Approximate values: calculated results with some random noise added.

Modelling a complex of N substituting for O and Hf substituting for Y in bixbyite Y2O3 with approximate r²SCAN, one finds that the binding energy for Hf_{Y}[1+] + N_{O}[2+] → (Hf_{Y}–N_{O})[3+] (positive = bound) is about -0.18 eV.
This section concerns the S-on-As substitutional defect at the interface of Al0.5Ga0.5As on (001)-oriented GaAs (1.56×10¹⁴ per cm²), whose segregation energy from bulk GaAs in approximate HSE06 is -0.2 eV.
For In migration by the vacancy mechanism in Ir (Fm-3m, fcc, on Ir's site, paired with a vacancy of Ir), the approximate r²SCAN activation energy for diffusion (Ea) is 4.03 eV.
The short answer is that the approximate r²SCAN+rVV10 with HSE06 band edges VBM of the bottom layer relative to the top layer for GeBi2Te4/In2Se3-tet bilayer (remark: this method failed a lab check: barrier for holes) is about -0.1 eV.
Next is a complex of an O-site vacancy and Al substituting for Hf in baddeleyite-type HfO2 (remark: at or just beyond a band edge in HSE06), where approximate PBE0 puts the Ec − ε(3−/2−) at 0.07 eV.
In the case of Hf on In's site next to a vacancy of O in bixbyite In2O3 (Ia-3), the E_rel (lowest found at r = 4.3 Å, q = +3, zero at the nearest pair) from approximate r²SCAN is about -0.53 eV.
For the binding energy for neutral pair from neutral constituents (positive = bound) of a complex of P substituting for N and In substituting for Ga in hexagonal GaN, approximate HSE06 yields about -0.17 eV.
Next is B replacing Al or Ga at the interface of AlN grown on GaN(0001) (2.85×10¹⁴ per cm²), where approximate r²SCAN puts the partition energy E_part (in AlN − in GaN) at about 0.24 eV.
With exchange and correlation described by approximate HSE06 with spin–orbit coupling, the VBM of the first layer relative to the second layer for the Al0.125In0.875As–MgTe0.5S0.5 heterointerface (substrate: MgS0.5Te0.5(110)) is 1.1 eV.
Entry for interstitial He (He_{i}) diffusion in zinc-blende ZnTe (charge state 0): approximate HSE06 migration barrier in all three dimensions = about 0.43 eV.
Based on approximate HSE06, the segregation energy from bulk Si0.75Ge0.25 for Tl in place of Ge or Si at the interface of Si0.75Ge0.25 on Si(001) (1.69×10¹⁴ per cm²) (remark: the alloy is an ordered stand-in) is estimated at 0.08 eV.
With the approximate r²SCAN functional, the migration energy barrier along the [0 0 1] direction for interstitial He (He_{i}) diffusion in wurtzite ZnO (charge state 0) works out to about 0.79 eV.
The VBM of the first layer relative to the second layer obtained with approximate HSE06 with spin–orbit coupling for the Al0.125In0.875As–In0.3125Al0.6875As0.875Sb0.125 heterointerface (substrate: InP(001)) is about 0.33 eV.
The approximate r²SCAN with HSE06 band edges Schottky barrier to the conduction band for the H-terminated diamond(111)/TaB interface (remark: this method failed its lab check) is about 4.62 eV.
For C on Si's site next to interstitial Cu in alpha-quartz SiO2 (P3221) (remark: C_Si–Cu_i(-2) can rearrange into a lower defect; the host may rearrange around C_Si–Cu_i(-2); some electrons of C_Si–Cu_i(-2) may be the host's own; C_Si–Cu_i(-3) can rearrange into a lower defect; the host may rearrange around C_Si–Cu_i(-3); some electrons of C_Si–Cu_i(-3) may be the host's own; C_Si–Cu_i(-3) may not be converged; C_Si–Cu_i can rearrange into a lower defect), we find the approximate HSE06 Ec − ε(3−/2−) to be -0.7 eV.
